Surrogate-model predictions for real and hypothetical materials (not calculations)

1. orthorhombic Ba1 Dy4 O8 Sr1 (No. 26): ML-HSE06 clamped-ion polarisability 24.3 Å³ per formula unit
2. Cs2TeI6 (Fm-3m): ML-r2SCAN and r2SCAN+rVV10 clamped-ion polarisability 56.4 Å³ per formula unit
3. trigonal Na₂HfF₆ (sodium hexafluorohafnate(IV)) (No. 164): ML-HSE06 clamped-ion polarisability 7.2 Å³ per formula unit
4. Mo2In2O7 (I41/amd): ML-HSE06 clamped-ion polarisability 19.4 Å³ per formula unit
5. KRbZnO2 (P1): ML-HSE06 clamped-ion polarisability 8.7 Å³ per formula unit
6. monoclinic Ga1 O5 Ra1 Ta1 (No. 15): ML-HSE06 clamped-ion polarisability 13.5 Å³ per formula unit
7. triclinic As2 H1 K1 O8 Zn2 (No. 2): ML-HSE06 clamped-ion polarisability 16.6 Å³ per formula unit
8. monoclinic La2 O6 Ru1 Zn1 (No. 14): ML-r2SCAN+U and HSE06 clamped-ion polarisability 17.6 Å³ per formula unit
9. monoclinic Cd2 F19 Hf2 Rb3 Sr2 (No. 14): ML-r²SCAN clamped-ion polarisability 28.5 Å³ per formula unit
10. monoclinic O8 Sc4 Sn1 (No. 12): ML-HSE06 clamped-ion polarisability 18.3 Å³ per formula unit
11. monoclinic Ni1 Sb2 Se6 (No. 5): ML-r2SCAN and r2SCAN+rVV10 clamped-ion polarisability 46.3 Å³ per formula unit
12. monoclinic Nd1 Te6 Tm3 (No. 11): ML-HSE06 clamped-ion polarisability 56.2 Å³ per formula unit